| Crystal | Symmetry | Method | Hole density of states mass [m_e] |
|---|---|---|---|
| C7H4GdO5P | Pna21 | ML-r2SCAN+rVV10 | 7 |
| Ca₃Te₂O₂ | No. 146 | ML-r2SCAN+rVV10 | 2.0 |